Estimates, from a fitted model

# ML-estimated bulk modulus [GPa]; ML-estimated thermal conductivity λ [W/(cm K)]; ML-estimated enthalpy of formation from the elements [eV per atom]; ML-estimated Debye temperature [K]; ML-estimated melting temperature [K]
Li3Sn0.2Al0.8H6 is 28.9 0.0332 -0.28 614 703
K3CrF6 is 39.3 0.0156 -3.09 341 1226
Pr(SmO2)3 is 143 0.0196 -3.78 375 2459
cubic ZnLiF3 [No. 221] is 81 0.0414 -2.85 472 1034
NbSeF3 is 26.3 0.0198 -2.54 221 841
Ba4Ta4Bi2O17 is 114 0.0118 -2.92 348 1758
Gd2ScP16Os4Pd4 is 154 0.0374 -0.74 385 1526
Cr2BF9 is 29.8 0.0229 -2.95 378 852
Zn(ClO3)2 is 20.9 0.0163 -0.42 272 466
NaCu2CdF7 is 58 0.0172 -2.23 339 1047
Ho2Co3Ge4CN9 is 155 0.0483 -0.50 464 1586
cubic BaGa6 [No. 221] is 53 0.194 -0.32 288 877
K2Co3O4 is 60 0.0340 -1.44 311 1397
LiMgH3N2 is 35.0 0.0441 -0.60 582 807
K3ScCl6 is 17.6 0.0142 -2.35 226 954
SrVFeO4 is 120 0.0229 -2.54 449 1687
CEr2Ge4N6 is 120 0.0478 -0.67 440 1550
BaCrS4 is 32.9 0.0149 -1.20 222 1215
TiIO is 34.8 0.0288 -2.19 222 1492
CeYbMn2S7 is 58 0.0174 -1.46 289 1364
Cs2.8Rb0.2Bi2Cl9 is 13.7 0.00302 -1.63 143 896
ordered SnTe1.5Se1.5S2 is 28.0 0.0087 -0.21 178 715
V0.57Cr0.43 is 188 0.449 -0.04 466 1967
Au5Al is 148 0.461 -0.16 151 1055